Learned estimates of DFT results for real and hypothetical materials:

## MnSbSe2F (Pnma)
ML-r2SCAN+rVV10 results
me*: 0.42 mₑ

## Ga2Tc4Mo2W4C3 (P2_1/m, #11), (100) face
ML-BEEF-vdW, on RPBE's structures results
H adsorption energy (BEEF-vdW): -0.45 eV

## junction between Al0.5625Ga0.4375As0.6875P0.3125 and In0.25Al0.75As, (001) orientation, at the in-plane lattice constant of GaAs
ML-HSE06 + SOC results
remark: this method failed a lab check
ΔEv (first layer relative to the second layer): -0.10 eV

## AuGe16F31 (Pm, #6), (100) face, from the bulk band edges
ML-DFT (r2SCAN) results
IP: 6.37 eV

## Sn2SeS3 (P-1, #2)
ML-DFT (r2SCAN) results
isotopically pure average lattice thermal conductivity at 300 K (r2SCAN, BTE): 6.2 W/m·K

## KLiNi2Cl6 (P2/m, #10)
ML-r2SCAN+U+rVV10 results
remark: without LO-TO splitting
highest-frequency Γ mode without LO–TO splitting: 329 cm-1

## Hg2SnS4 (I-42m, #121), neutral S vacancy, S-rich regime
ML-DFT (r2SCAN) results
E_form: 1.26 eV

## Al28Co10Ni3MoRh21 (Cmc2_1, #36)
ML-DFT (r2SCAN) results
ωp: 2.88 eV